Estimates for ideal, clean interfaces

[surrogate r2SCAN+rVV10] I4/mmm WSi2(101)/I4/m Nb21S8(100): interfacial work of separation = 3.45 J/m2
[surrogate r2SCAN+rVV10] P63/mmc Ti2AlC(0001) on Pbcm TlF(100) (remark: this method failed a lab check: work of separation): interfacial work of separation = 1.02 J/m2
[surrogate r2SCAN+rVV10] P4/nmm AgLaOS(001)/Pnma SrHfO3(101): interfacial work of separation = 1.28 J/m2
[surrogate r2SCAN+rVV10] F-43m BAs(110)/Fddd Ag2SeO4(011): interfacial work of separation = 1.12 J/m2
[surrogate r2SCAN+rVV10] Im-3m K(110)/I4/mcm W2B(211): interfacial work of separation = 1.19 J/m2
[surrogate r2SCAN+rVV10] Pm-3m LaSn3(100)/I4_1/amd Sn(101): interfacial work of separation = 1.36 J/m2
[surrogate r2SCAN+rVV10] F-43m BN(100)/Pm-3m SrZrO3(100): interfacial work of separation = 2.85 J/m2
[surrogate r2SCAN+rVV10] Fddd TiSi2(111)/I4_1/amd CaCrO4(101) (remark: this method failed a lab check: work of separation): interfacial work of separation = 0.84 J/m2
[surrogate r2SCAN+rVV10] P6_3/mcm Hf5Ge3(10-10)/Pnma YF3(010) (remark: this method failed a lab check: work of separation): interfacial work of separation = 1.23 J/m2
[surrogate r2SCAN+rVV10] Fm-3m Au(100) on I4/mcm W2B(001): interfacial work of separation = 4.24 J/m2
[surrogate r2SCAN+rVV10] B-terminated ScB2(11−21)/Os(0001) interface (remark: this method has passed no lab check, and failed one on pairs that react): interfacial work of separation = 4.94 J/m2
[surrogate r2SCAN+rVV10] Fm-3m CaO(100)/P4/nmm CaHBr(001): interfacial work of separation = 0.26 J/m2
[surrogate r2SCAN+rVV10] F-43m BeTe(110) on Ia-3 La2O3(110): interfacial work of separation = 1.73 J/m2
[surrogate r2SCAN+rVV10] I4_1/amd Sn(110)/Cmcm ScGe(111): interfacial work of separation = 1.28 J/m2
[surrogate r2SCAN+rVV10] Pm-3m FeNi3(111)/R-3m Ca2PI(0001) (remark: this method failed a lab check: work of separation): interfacial work of separation = 0.49 J/m2
[surrogate r2SCAN+rVV10] C2/c Cu6Sn5(001)/F-43m ScNiSb(110) (remark: this method failed a lab check: work of separation): interfacial work of separation = 1.9 J/m2
[surrogate r2SCAN+rVV10] Pm-3m Ni3Si(111)/R-3c InF3(0001) (remark: this method failed a lab check: work of separation): interfacial work of separation = 0.9 J/m2
[surrogate r2SCAN+rVV10] Ccce AuSn4(110)/Fddd Sc2Se3(001) (remark: this method failed a lab check: work of separation): interfacial work of separation = 0.57 J/m2
[surrogate r2SCAN+rVV10] P-4m2 InGaAs2(001) [zincblende (100)]/R-3m CuGaO2(01-12): interfacial work of separation = 0.83 J/m2
[surrogate r2SCAN+rVV10] R-3m SmSI(0001)/P4mm PbTiO3(210): interfacial work of separation = 0.3 J/m2
[surrogate r2SCAN+rVV10] Im-3m Ta(100) on P-3m1 TiTe2(0001): interfacial work of separation = 2.08 J/m2
[surrogate r2SCAN+rVV10] P-3m1 CaMg2Sb2(0001)/P6_3mc BeO(0001)A: interfacial work of separation = 1.45 J/m2
[surrogate r2SCAN+rVV10] I4/mcm CuAl2(101) on P63mc MoN(10-11): interfacial work of separation = 2.98 J/m2
[surrogate r2SCAN+rVV10] I4/mmm WSi2(001)/Pnma CuSbS2(001) (remark: this method failed a lab check: work of separation): interfacial work of separation = 1.36 J/m2